Estimated by a model fitted to DFT

crystal, functional, remark, work of separation W_sep [J/m²]
CrB (010) deposited on CoSi (110), surrogate r²SCAN+rVV10, -, 3.9
CaSnO3 (001) covered by Mo (110), surrogate r²SCAN+rVV10, this method failed a lab check: a work of adhesion's change between two substrates, 3.47
FeNi3 (111) deposited on hexagonal C (0001), surrogate r²SCAN+rVV10, -, 0.55
Pnma IrGe(101) on Cmcm TaB(010), surrogate r²SCAN+rVV10, -, 4.89